Machine-learning estimates, not calculations

At the ML-estimated HSE06 level, the I_Si-Pd_Si pair in silicon (remark: shallow levels aren't counted) shows a 0/-1 level below the conduction band minimum of 0.11 eV. At the ML-predicted HSE06 level, one W atom in place of a host Be atom adjacent to a single Cl interstitial in bromellite (BeO) (remark: shallow levels aren't counted) shows a -3/-5 thermodynamic level below the CBM of 0.45 eV. At the estimated HSE06 level, a Be_Ga substitution paired with a Sr_Ga substitution in wurtzite GaN (P63mc) (remark: shallow levels aren't counted) shows a ε(+1/0) measured down from the conduction band edge of 2.83 eV. According to estimated HSE06, the Lu_In-V_In complex in bixbyite In2O3 (remark: shallow levels aren't counted) has a distance of the +1/0 level below the conduction band of 1.76 eV. According to surrogate HSE06, the nearest-neighbour configuration of Si on the C sublattice and interstitial F in diamond (remark: shallow levels aren't counted) has a transition level below conduction band (0/-1) of 4.53 eV. According to ML-estimated HSE06, a complex of a Ga_Mo substitution and substitutional O on the S sublattice in bulk 2H-MoS2 (remark: shallow levels aren't counted) has a transition level below conduction band (0/-1) of 1.26 eV. According to surrogate HSE06, the C_W-Co_i pair in 2H-WSe2 (P63/mmc) (remark: shallow levels aren't counted) has a CBM-referenced depth of ε(+1/0) of 1.32 eV. According to ML-estimated HSE06, the nearest-neighbour configuration of a single Li interstitial and substitutional Al on the Ce site in ceria (CeO2) (Fm-3m) (remark: shallow levels aren't counted) has a +1/0 thermodynamic level below the CBM of 2.61 eV. At the ML-predicted HSE06 level, one P atom in place of a host Al atom and one Sr atom in place of a host Al atom on neighbouring sites in rhombohedral LaAlO3 (remark: shallow levels aren't counted) shows a distance of the +1/-1 level below the conduction band of 0.78 eV. At the ML-HSE06 level, a Zr atom occupying an Al site next to a Cr_i interstitial in wurtzite AlN (remark: shallow levels aren't counted) shows a depth of the +2/+1 level below the CBM of 2.71 eV. According to ML-HSE06, a complex of a C atom occupying a Ga site and Ti replacing a Ga atom in β-Ga2O3 (C2/m) (remark: shallow levels aren't counted) has a +2/+1 transition level relative to the CBM (downward) of 0.9 eV. According to estimated HSE06, I on Si's site next to Sc on Si's site in 4H-SiC (remark: shallow levels aren't counted) has a E_C − ε(+1/0) of 1.47 eV. According to ML-estimated HSE06, a complex of substitutional Ge on the Ca sublattice and Y in place of one Ca atom in fluorite CaF2 (remark: shallow levels aren't counted) has an energy of the +3/+1 transition below the conduction band bottom of 5 eV. At the estimated HSE06 level, the Cl_S-Hf_Zn complex in zinc-blende ZnS (remark: shallow levels aren't counted) shows an energy of the +1/0 transition below the conduction band bottom of 0.03 eV. According to surrogate HSE06, Be in place of one Ti atom next to a Nb_Ti substitution in anatase TiO2 (I41/amd) (remark: shallow levels aren't counted) has a transition level below conduction band (+2/+1) of 2.94 eV.